{"compound": "Ge/Si0.46875Ge0.53125, coherently strained to (110)-oriented GaAs", "method": "ML-HSE06 with spin–orbit coupling", "remark": "this method failed a lab check", "CBM of Si0.46875Ge0.53125 relative to Ge [eV]": -0.12}
{"compound": "HfO2 (001) (tetragonal zirconia type)/Tl (0001) interface", "method": "ML-r2SCAN+rVV10 with HSE06 band edges", "n-type barrier height [eV]": 1.26}
{"compound": "Ag3S4Ta(1 1 0) surface", "space_group": "Pmn2_1", "system": "from the bulk band edges", "method": "ML-HSE06", "ionization potential (IP) [eV]": 6.28}
{"compound": "amorphous P2O5/Y2O3-doped HfO2 (12.4 mol% P2O5 and 5.9 mol% Y2O3)", "method": "ML-r2SCAN+rVV10", "remark": "a learned potential made the glass", "elastic modulus [GPa]": 114}
{"compound": "Sr2CuAgZn6", "space_group": "C2/m", "method": "ML-r2SCAN", "plasma frequency ω_p [eV]": 4.03}
{"compound": "Mn2RhVSe6", "space_group": "R3", "method": "ML-r2SCAN", "predicted band-gap energy [eV]": 0.00}
{"compound": "Sr5Sb2O2", "space_group": "C2/m", "method": "ML-r2SCAN, without spin-orbit coupling, over all directions", "effective mass of electrons [m_0]": 0.57}
{"compound": "Mn3GeO8", "space_group": "Immm", "method": "ML-r2SCAN+U", "predicted band-gap energy [eV]": 0.99}
{"compound": "InNaSe2", "space_group": "I4/mcm", "method": "ML-r2SCAN and r2SCAN+rVV10", "ε_s": 16.8}
{"compound": "Pu2Si3Te", "space_group": "Cmcm", "method": "ML-r2SCAN", "incompressibility [GPa]": 66}
{"compound": "GaPt4Sc3(01-18) surface", "space_group": "R-3m", "method": "ML-r2SCAN", "WF [eV]": 3.84}
{"compound": "monolayer BiOCl on Re(0001)", "method": "ML-r2SCAN+rVV10 with HSE06 band edges", "remark": "this method failed a lab check", "n-type barrier height [eV]": -0.35}
{"compound": "PtSi/4H-SiC (0001) metal-semiconductor junction", "method": "ML-r2SCAN with HSE06 band edges", "remark": "this method failed a lab check", "n-type barrier height [eV]": 1.83}
{"compound": "Ni8RhSc3(10-11) surface", "space_group": "R3m", "method": "ML-RPBE", "DFT (RPBE) adsorption energy for C* [eV]": 1.63}
{"compound": "spinel-structured ZnGa2O4 (001)/Sr (111) interface", "method": "ML-r2SCAN+rVV10", "remark": "this method failed a lab check", "work of separation (WoS) [J m⁻²]": 1.89}
{"compound": "ordered Mg0.5Zn0.5Te(1 2 0) surface", "space_group": "Pna2_1", "method": "ML-r2SCAN+rVV10", "ionization potential (IP) [eV]": 5.76}
{"compound": "amorphous W68B32", "method": "ML-r2SCAN", "remark": "a learned potential made the glass", "material density [g/cc]": 16.38}
{"compound": "Ag3Ga7O12", "space_group": "P-31m", "method": "ML-r2SCAN+rVV10", "incompressibility [GPa]": 170}
{"compound": "CuO4Sc2", "space_group": "P2_1/c", "method": "ML-r2SCAN", "remark": "without LO-TO splitting", "highest Γ-point phonon frequency [1/cm]": 668}
{"compound": "amorphous Al0.72Ba0.15Hf0.09Si0.04O0.7N0.53", "method": "ML-r2SCAN+rVV10", "remark": "a learned potential made the glass", "per-atom formation energy [eV/atom]": -2.40}
{"compound": "Mn2Pt2AlSb", "space_group": "I-42d", "method": "ML-r2SCAN", "incompressibility [GPa]": 126}
{"compound": "Hf4NSc", "space_group": "C2/c", "method": "ML-r2SCAN", "incompressibility [GPa]": 120}
{"compound": "bilayer Ta2Se3", "method": "ML-r2SCAN+rVV10", "remark": "this method failed a lab check", "interlayer separation energy [J m⁻²]": 0.356}
{"compound": "Ca3P3N7", "space_group": "P2/c", "system": "interstitial Ca", "method": "ML-r2SCAN with HSE06 band edges", "remark": "further charges may be stable", "(+1/0) level relative to the valence band maximum [eV]": 3.64}